Surrogate-model predictions

| Compound | Theory | Remark | Work of separation [J/m²] |
|---|---|---|---|
| WO<sub>3</sub> (−101)–Cd (0001) interface | estimated r²SCAN+rVV10 | this method failed a lab check: a work of adhesion's change between two substrates | 0.6 |
| YIr<sub>2</sub> (111)/NbSi<sub>2</sub> (10-11) | estimated r²SCAN+rVV10 | - | 4.4 |
| CaHBr (001)/CaGa<sub>2</sub>As<sub>2</sub> (10-14) | estimated r²SCAN+rVV10 | - | 0.3 |
| PtSe<sub>2</sub> (0001)/MnO<sub>2</sub> (100) | estimated r²SCAN+rVV10 | this method failed a lab check: work of separation | 0.4 |
| P42/nmc Nb4O5(201) on Fm-3m NbC(100) | estimated r²SCAN+rVV10 | - | 1.6 |
| TbHg (100)/Cu (111) | estimated r²SCAN+rVV10 | - | 2.8 |
| Fm-3m CaSe(100) on R-3m Cs2O(0001) | estimated r²SCAN+rVV10 | - | 0.2 |
| YSi (010)/Sc<sub>2</sub>Te<sub>3</sub> (001) | estimated r²SCAN+rVV10 | this method failed a lab check: work of separation | 1.1 |
| Bi<sub>2</sub>Te<sub>3</sub> (0001)/Er<sub>2</sub>O<sub>2</sub>Se (0001) | estimated r²SCAN+rVV10 | - | 0.3 |
| TaO<sub>2</sub> (110)/SrO<sub>2</sub> (001) | estimated r²SCAN+rVV10 | this method failed a lab check: work of separation | 0.8 |
| Cmcm Pd3Te2(110) on Pnma SnS(100) | estimated r²SCAN+rVV10 | this method failed a lab check: work of separation | 0.7 |
| P63/mmc Ti(10-10) on Pm-3m PdCu3(100) | estimated r²SCAN+rVV10 | - | 4.2 |
| AlGaAs<sub>2</sub> (100) [zincblende (110)]/ZnWO<sub>4</sub> (110) | estimated r²SCAN+rVV10 | - | 1.1 |
| Sn (100)/YF<sub>3</sub> (010) | estimated r²SCAN+rVV10 | this method failed a lab check: work of separation | 0.3 |
| corundum-structured In<sub>2</sub>O<sub>3</sub> (01−12)–RuAl (110) interface | estimated r²SCAN+rVV10 | this method failed a lab check: a work of adhesion's change between two substrates | 2.2 |
| Nb<sub>2</sub>AlC (0001)/CdUO<sub>4</sub> (010) | estimated r²SCAN+rVV10 | this method failed a lab check: work of separation | 3 |